Machine-learning estimates, not calculations

* tetragonal TiAl(101) grown on monoclinic Ga$_{2}$O$_{3}$(100): ML-r2SCAN+rVV10 (remark: this method failed a lab check: work of separation) work of separation 1.41 J/m²
* hexagonal WSe$_{2}$(0001) grown on cubic CuI(111)A: ML-r2SCAN+rVV10 work of separation 0.2 J/m²
* rhombohedral Sb(0001) grown on hexagonal Ru$_{2}$B$_{3}$(10$\bar{1}$0): ML-r2SCAN+rVV10 work of separation 1.36 J/m²
* hexagonal Co(0001) grown on rhombohedral CaCO$_{3}$(0001): ML-r2SCAN+rVV10 (remark: this method failed a lab check: work of separation) work of separation 0.8 J/m²
* cubic ZrRu(100) grown on tetragonal CuGaS$_{2}$(110): ML-r2SCAN+rVV10 (remark: this method failed a lab check: work of separation) work of separation 2.62 J/m²
* fcc Co(110) grown on cubic K$_{2}$O(110): ML-r2SCAN+rVV10 (remark: this method failed a lab check: work of separation) work of separation 1.49 J/m²
* hexagonal PtSn(10$\bar{1}$1) grown on bcc Na(100): ML-r2SCAN+rVV10 work of separation 1.79 J/m²
* cubic Cu$_{3}$NbS$_{4}$(100) grown on TiO$_{2}$(112) (I4$_{1}$/amd): ML-r2SCAN+rVV10 work of separation 0.54 J/m²
* trigonal AgScSe$_{2}$(0001) grown on orthorhombic Ag$_{3}$PS$_{4}$(010): ML-r2SCAN+rVV10 work of separation 0.84 J/m²
* Rh(111) on top of fluorite-structured SrF$_{2}$(111): ML-r2SCAN+rVV10 (remark: this method failed a lab check: a work of adhesion's change between two substrates) work of separation 0.64 J/m²
* Pm-3m MgAu(100) on Pm-3m TmAu(100): ML-r2SCAN+rVV10 work of separation 2.78 J/m²
* tetragonal Ta$_{2}$Se(001) grown on cubic CsPbBr$_{3}$(100): ML-r2SCAN+rVV10 (remark: this method failed a lab check: work of separation) work of separation 0.34 J/m²
* F-43m CdSe(100) on I-42d AgAlSe2(101): ML-r2SCAN+rVV10 work of separation 0.87 J/m²
* Fm-3m Au(100) on P63/mmc Sr(0001): ML-r2SCAN+rVV10 work of separation 2.52 J/m²
* P4/nmm LaCuOSe(102) on Fm-3m BaO(100): ML-r2SCAN+rVV10 work of separation 0.93 J/m²
* Pm-3m TbMg(100) on P63/mmc Zn(10-10): ML-r2SCAN+rVV10 work of separation 2.31 J/m²